Machine-learning estimates, not calculations

Q: What does ML-estimated DFT-HSE06 give for the Cu_{i}–Cu_{i} complex in monoclinic hafnia (space group P2_1/c)?
A: The binding energy (positive means attraction) for Cu_{i}[+] + Cu_{i}[2+] → (Cu_{i}–Cu_{i})[3+] is -0.09 eV.